Surrogate-model predictions

| Crystal | Symmetry | Case | Method | Remark | Result |
|---|---|---|---|---|---|
| wurtzite GaN | P63mc | Cd on Ga's site next to interstitial N | ML-HSE06 hybrid DFT | - | binding energy Eb (energy released on pairing) for Cd_Ga′ + Nᵢ× -> (Cd_Ga-Nᵢ)′ 0.18 eV |
| rutile titanium(IV) oxide | - | S_O–N_O | surrogate HSE06 hybrid DFT | shallow levels aren't counted | (+1/−1) defect level above the top of the valence band 1.97 eV |
| monoclinic HfO2 | P21/c | Fe on Hf's site next to interstitial O | ML-HSE06 hybrid DFT | - | binding energy Eb (energy released on pairing) for Fe_Hf′ + Oᵢ′′ -> (Fe_Hf-Oᵢ)′′′ -0.11 eV |
| diamond-cubic elemental silicon | - | diffusion of Si-site Nb via Si vacancies, neutral charge state | ML-HSE06 hybrid DFT | - | migration barrier 2.14 eV |
| wurtzite aluminium nitride | P6₃mc, #186 | V_N–V_N | ML-HSE06 hybrid DFT | - | binding energy Eb (energy released on pairing) for V_N•• + V_N•• -> (V_N-V_N)•••• -1.09 eV |
| zinc-blende gallium monoarsenide | - | Hᵢ–Sc_Ga | ML-estimated HSE06 hybrid DFT | shallow levels aren't counted | (+1/−1) defect level above the top of the valence band 0.87 eV |
| cubic diindium trioxide | - | V_In–Hf_In | ML-HSE06 hybrid DFT | - | binding energy Eb (energy released on pairing) for Hf_In• + V_In× -> (Hf_In-V_In)• 0.49 eV |
| α-aluminum(III) oxide | - | interstitial vanadium adjacent to a Ti substitutional on Al | estimated HSE06 hybrid DFT | - | binding energy Eb (energy released on pairing) for Ti_Al× + vanadiumᵢ•• -> (Ti_Al-vanadiumᵢ)•• 0.52 eV |
| monoclinic zirconium(IV) oxide | - | Hᵢ–As_Zr | surrogate HSE06 hybrid DFT | - | binding energy Eb (energy released on pairing) for As_Zr′ + Hᵢ′ -> (As_Zr-Hᵢ)′′ 0.65 eV |
| 4H-carborundum | - | Niᵢ–Na_C | ML-estimated HSE06 hybrid DFT | shallow levels aren't counted | (+2/+1) defect level above the top of the valence band 0.74 eV |
| ordered Hf₀.₅Zr₀.₅O₂ | Pc, #7 | Sr_Zr–Sr_Hf, ordered mixed crystal | ML-predicted HSE06 hybrid DFT | - | binding energy Eb (energy released on pairing) for Sr_Hf× + Sr_Zr× -> (Sr_Hf-Sr_Zr)× 0.89 eV |
| magnesium monoxide | Fm3̄m, #225 | Y_Mg–S_O | estimated HSE06 hybrid DFT | shallow levels aren't counted | (+1/0) defect level above the top of the valence band 6.27 eV |